Estimated by a model fitted to DFT

We ran ML-hybrid DFT (HSE06) on Ge on Al's site next to W on Al's site in wurtzite AlN (P63mc) and found that its binding energy (positive means attraction) for E_F at the CBM is 0.45 eV.

We ran ML-hybrid DFT (HSE06) on the C_{i}-Mn_{i} complex in Si and found that its binding energy (positive means attraction) for E_F at the VBM is 1.4 eV.

We ran surrogate hybrid DFT (HSE06) on the Al_{Si}-V_{Si} complex in α-quartz O2Si and found that its binding energy (positive means attraction) for Al_{Si}^{-} + V_{Si}^{0} → (Al_{Si}-V_{Si})^{-} is 0.98 eV.

We ran surrogate hybrid DFT (HSE06) on the Re_{Hf}-Si_{Hf} complex in ferroelectric orthorhombic HfO2 and found that its binding energy (positive means attraction) for Re_{Hf}^{3+} + Si_{Hf}^{0} → (Re_{Hf}-Si_{Hf})^{3+} is 0.84 eV.